# Approximate values from a learned model for known or invented materials (not calculations)

ML-r2SCAN+rVV10 run on K2 S3 Sn2 (No. 8) finished: CBM effective mass = 0.6 m0
ML-r2SCAN+rVV10 run on Cl7 In3 Se1 (No. 156) finished: shear elastic modulus = 10 GPa
ML-r2SCAN run on Al1 Ca4 Fe7 Ge21 Sc21 (No. 149) finished: plasma energy = 1.1 eV
ML-HSE06 run on a-Te0.42As0.4Si0.09S0.09 (remark: a learned potential made the glass) finished: estimated E_gap (excl. tail states) = 1.6 eV
ML-HSE06+SOC run on SiGe (43.75% Ge)/Si0.65625Ge0.21875Sn0.125 heterostructure on a (001) Ge substrate (remark: this method failed a lab check) finished: valence band step from Si0.65625Ge0.21875Sn0.125 to Si0.5625Ge0.4375 = 0.0 eV
ML-r2SCAN run on O12 Sc6 Te1 (No. 148), one scandium and one tellurium atom with their lattice sites swapped, charge: 0 finished: formation energy of a close antisite pair = 2.4 eV
ML-HSE06 on a learned potential's paths run on Ba2DySbO6 (Fm-3m), Dy migration by the vacancy mechanism, charge: 3, path: the easiest finished: migration barrier = 3.4 eV
ML-r2SCAN+rVV10 run on film of NiAl (110) on N-terminated tungsten carbide-type TaN (10−12) (remark: this method failed a lab check) finished: work of separation W_sep = 2.1 J m-2